Rough figures, taken from calculations and perturbed at random.

The barrier height ΦBn that approximate r2SCAN with HSE06 band edges assigns to NbPt2 on Si(110) (remark: this method failed its lab check) is 0.81 eV.
Approximate r²SCAN predicts the E_bind of the vacancy-impurity complex (attractive if > 0) for diffusion of Mo-site W via Mo vacancies in Mo to be about -0.02 eV.
Note on N migration by the interstitial mechanism in SiC (P63mc, 4H, charge -1): Em (3D, upper bound) with approximate r²SCAN is about 3.04 eV.
As for a Li interstitial defect paired with a substitutional Mn impurity at the Ga site (Li_i–Mn_Ga) in GaN, the Eb (neutral pair from neutral constituents, positive if bound) with approximate HSE06 comes out at 2.31 eV.
